Estimated by a model fitted to DFT

4H-SiC, +2 state of Mg atom at an interstitial site by ML-predicted r2SCAN → kinetic barrier to long-range diffusion 2.49 eV